Source of all values: a machine-learned model estimating the named method's output, not calculations or measurements. Some random noise has been added.

For the Mn-S pair (Mn$_{\mathrm{i}}$–S$_{\mathrm{i}}$) in rhombohedral AlLaO$_{3}$, we find the ML-predicted DFT-HSE06 binding energy (positive if they attract) (between neutral defects) to be 3.48 eV.
With ML-predicted DFT-r2SCAN, the work of separation (relaxed, with the impurity staying on whichever surface gives the lower energy) for the interface between TiN(001) and CaF2(110) containing 2.4 atoms of manganese per square nanometre (remark: not checked against measurements) is about 0.9 J/m2.
Our ML-predicted DFT-r2SCAN estimate of the best-site segregation energy for a single manganese interstitial at the HfRu (relaxed from COD 1538250)/Si(100) interface (remark: an idealized interface) is -2.21 eV.
The complex binding energy (neutral defects, positive if bound) that ML-predicted DFT-HSE06 assigns to H on C's site next to interstitial Pd in 4H-SiC (P63mc) is about 6.0 eV.
For reference, the ML-predicted DFT-r2SCAN segregation energy (final minus initial energy as the dopant leaves the semiconductor interior for the best interface site) for a substitutional arsenic atom where TaB2 (AlB2 type) meets Si(100) (remark: an idealized interface) is -0.64 eV.
If you need the relaxed work of adhesion for the interface between Mo(110) and Ti-terminated PbTiO3(100) containing 1.2e15 sulfur atoms per square centimetre (remark: this method failed a lab check: a work of adhesion's change between two substrates), ML-predicted r2SCAN+rVV10 gives 0.4 J/m2.
Within the ML-predicted DFT-r2SCAN approximation, the interface segregation energy (referenced to the dopant inside the semiconductor, negative if the best interface site attracts it) for Ag3Sn on Si(100) with interstitial chromium at the interface (remark: an idealized interface) takes the value about -0.8 eV.
For a Sb_Si-Ge_Si pair in Si, we find the ML-predicted DFT-HSE06 binding energy of the complex (neutral pair from neutral constituents, positive if bound) to be about 0.4 eV.
Turning to a film of K(110) on TiAl-terminated Ti3AlC(001) with 10.8 atoms/nm² of manganese at the interface (remark: this method has passed no lab check, and failed one on pairs that react), the ML-predicted r2SCAN+rVV10 relaxed work of separation (impurity left on the energetically preferred surface) amounts to 1.0 J/m2.
The ML-predicted DFT-HSE06 prediction for the complex binding energy for neutral pair from neutral constituents (positive = bound) of the Pt–F complex (Pt_Ge–Fᵢ) in zincblende SiGe (alloy with ordered site occupancy) is 0.6 eV.
For the interface segregation energy (referenced to the dopant inside the semiconductor, negative if the best interface site attracts it) for an interstitial palladium atom at the junction of Sr5Ge3 (relaxed from COD 8101451) and Si(110) (remark: an idealized interface), the ML-predicted DFT-r2SCAN value is -1.2 eV.
In the ML-predicted DFT-HSE06 description of scandium occupying one Mo site adjacent to chlorine on the S sublattice in single-layer MoS2, the complex binding energy (sum of the two neutral formation energies minus that of the neutral pair) is 2.6 eV.
Within ML-predicted DFT-HSE06, the binding energy (neutral pair from neutral constituents, positive means attraction) for the sulfur-chlorine pair (S_i–Cl_Te) in zinc-blende ZnTe comes to about 2.3 eV.
For a system consisting of Ni(111) in contact with β-gallia-structured Al2O3(100) across an interface containing chlorine at a dose of 1.0e15 cm^-2 (remark: this method failed a lab check: a work of adhesion's change between two substrates), the ML-predicted r2SCAN+rVV10 impurity-modified work of separation is about 0.47 J/m2.
With exchange and correlation described by ML-predicted DFT-HSE06, the total complex binding energy (summed formation energies of the neutral constituents minus that of the neutral cluster) for a vacancy with one B and one N on neighbouring lattice sites in Si is 3.5 eV.
As for the defect in diamond cubic Si (Fd-3m) made by adding a single ruthenium interstitial to the vacancy-centred Te4V cluster, the capture energy (drop in energy on adding one neutral interstitial to the neutral cluster) with ML-predicted DFT-HSE06 comes out at about 0.64 eV.
The pair binding energy (isolated defects minus complex) for neutral defects for the B$_{Ga}$–Li$_{i}$ complex in CuAu-I ordered In$_{0.5}$Ga$_{0.5}$As (ordered alloy structure), according to ML-predicted DFT-HSE06, is 0.09 eV.
The ML-predicted DFT-HSE06 functional places the binding energy (positive if they attract) (between neutral defects) for C on O's site next to interstitial Cu in wurtzite BeO (P63mc) at 6.5 eV.
